amorphous Co84Ti16 oxide; ML-r2SCAN with HSE06's shift (remark: a learned potential made the glass; this method failed a lab check); predicted optical band gap Eg from the Tauc plot 3.76 eV
amorphous As16Sb15Se69; ML-r2SCAN with HSE06's shift (remark: a learned potential made the glass; this method failed a lab check); predicted optical band gap Eg from the Tauc plot 1.36 eV
amorphous K73Si15Ta12 oxynitride with 29% N; ML-r2SCAN with HSE06's shift (remark: a learned potential made the glass; this method failed a lab check); predicted optical band gap Eg from the Tauc plot 3.29 eV
amorphous Zr0.77La0.15Ta0.08O1.965; ML-r2SCAN with HSE06's shift (remark: a learned potential made the glass; this method failed a lab check); predicted optical band gap Eg from the Tauc plot 5.06 eV
amorphous Si0.39Zr0.34Ta0.27O2.135; ML-r2SCAN with HSE06's shift (remark: a learned potential made the glass; this method failed a lab check); predicted optical band gap Eg from the Tauc plot 5.16 eV
amorphous Sn0.68Si0.32OxNy (N/(N+O) = 0.05); ML-r2SCAN with HSE06's shift (remark: a learned potential made the glass; this method failed a lab check); predicted optical band gap Eg from the Tauc plot 2.94 eV
amorphous Al55Te30Si15 oxide; ML-r2SCAN with HSE06's shift (remark: a learned potential made the glass; this method failed a lab check); predicted optical band gap Eg from the Tauc plot 4.16 eV
amorphous Zr68Zn26Si6 oxide; ML-r2SCAN with HSE06's shift (remark: a learned potential made the glass; this method failed a lab check); predicted optical band gap Eg from the Tauc plot 5.09 eV
amorphous La0.51Si0.35Ta0.14O1.815; ML-r2SCAN with HSE06's shift (remark: a learned potential made the glass; this method failed a lab check); predicted optical band gap Eg from the Tauc plot 5.55 eV
amorphous Si0.59Ca0.41OxNy (N/(N+O) = 0.54); ML-r2SCAN with HSE06's shift (remark: a learned potential made the glass; this method failed a lab check); predicted optical band gap Eg from the Tauc plot 4.73 eV
amorphous Te0.74Al0.26OxNy (N/(N+O) = 0.05); ML-r2SCAN with HSE06's shift (remark: a learned potential made the glass; this method failed a lab check); predicted optical band gap Eg from the Tauc plot 3.66 eV
amorphous La0.71Al0.22Hf0.07O1.535; ML-r2SCAN with HSE06's shift (remark: a learned potential made the glass; this method failed a lab check); predicted optical band gap Eg from the Tauc plot 5.25 eV
amorphous Si50Ti27Zn23 oxide; ML-r2SCAN with HSE06's shift (remark: a learned potential made the glass; this method failed a lab check); predicted optical band gap Eg from the Tauc plot 4.56 eV
amorphous Ge16Te62W22; ML-r2SCAN with HSE06's shift (remark: a learned potential made the glass; this method failed a lab check); predicted optical band gap Eg from the Tauc plot 1.03 eV
amorphous Tl20Zn31Se49; ML-r2SCAN with HSE06's shift (remark: a learned potential made the glass; this method failed a lab check); predicted optical band gap Eg from the Tauc plot 1.52 eV
amorphous Zn0.65Si0.2W0.15O1.5; ML-r2SCAN with HSE06's shift (remark: a learned potential made the glass; this method failed a lab check); predicted optical band gap Eg from the Tauc plot 3.99 eV
amorphous Ge36Sb16S48; ML-r2SCAN with HSE06's shift (remark: a learned potential made the glass; this method failed a lab check); predicted optical band gap Eg from the Tauc plot 0.89 eV
amorphous As19S34Sb47; ML-r2SCAN with HSE06's shift (remark: a learned potential made the glass; this method failed a lab check); predicted optical band gap Eg from the Tauc plot 0.65 eV
amorphous Si0.85Sc0.15OxNy (N/(N+O) = 0.13); ML-r2SCAN with HSE06's shift (remark: a learned potential made the glass; this method failed a lab check); predicted optical band gap Eg from the Tauc plot 5.50 eV
amorphous Bi53Si29Cu18 oxide; ML-r2SCAN with HSE06's shift (remark: a learned potential made the glass; this method failed a lab check); predicted optical band gap Eg from the Tauc plot 3.62 eV
amorphous W53Zn47 oxide; ML-r2SCAN with HSE06's shift (remark: a learned potential made the glass; this method failed a lab check); predicted optical band gap Eg from the Tauc plot 4.16 eV
amorphous Si0.67P0.2Na0.07Ba0.06O1.935; ML-r2SCAN with HSE06's shift (remark: a learned potential made the glass; this method failed a lab check); predicted optical band gap Eg from the Tauc plot 7.12 eV
amorphous Si0.59Zr0.26Ge0.15O2; ML-r2SCAN with HSE06's shift (remark: a learned potential made the glass; this method failed a lab check); predicted optical band gap Eg from the Tauc plot 5.90 eV
amorphous Y68Cu32 oxide; ML-r2SCAN with HSE06's shift (remark: a learned potential made the glass; this method failed a lab check); predicted optical band gap Eg from the Tauc plot 3.96 eV
amorphous Al0.45Si0.39Y0.16O1.695; ML-r2SCAN with HSE06's shift (remark: a learned potential made the glass; this method failed a lab check); predicted optical band gap Eg from the Tauc plot 6.36 eV
amorphous Sn7Ge8Te85; ML-r2SCAN with HSE06's shift (remark: a learned potential made the glass; this method failed a lab check); predicted optical band gap Eg from the Tauc plot 0.38 eV
amorphous Si61Al39 oxynitride with 72% N; ML-r2SCAN with HSE06's shift (remark: a learned potential made the glass; this method failed a lab check); predicted optical band gap Eg from the Tauc plot 4.76 eV
amorphous Sc71Zr21H8 oxide; ML-r2SCAN with HSE06's shift (remark: a learned potential made the glass; this method failed a lab check); predicted optical band gap Eg from the Tauc plot 5.26 eV
amorphous N81Mg12Lu7 oxide; ML-r2SCAN with HSE06's shift (remark: a learned potential made the glass; this method failed a lab check); predicted optical band gap Eg from the Tauc plot 4.58 eV
amorphous As22Ge28Se50; ML-r2SCAN with HSE06's shift (remark: a learned potential made the glass; this method failed a lab check); predicted optical band gap Eg from the Tauc plot 1.28 eV
amorphous Ta0.8La0.2O2.3; ML-r2SCAN with HSE06's shift (remark: a learned potential made the glass; this method failed a lab check); predicted optical band gap Eg from the Tauc plot 4.77 eV
amorphous Hf0.74Ta0.16Si0.1O2.08; ML-r2SCAN with HSE06's shift (remark: a learned potential made the glass; this method failed a lab check); predicted optical band gap Eg from the Tauc plot 5.10 eV